Estimates, from a fitted model

Each compound, then its ML-estimated bulk modulus [GPa]
MgAg5SbS5 43
Co2GaN 210
FI 12
Nb4GeS8 80
Ti2AlO 150
Mg0.97Li0.03 35
GdNi2.55Fe0.45B0.44 130
Fe1.8Mn0.2SiO4 140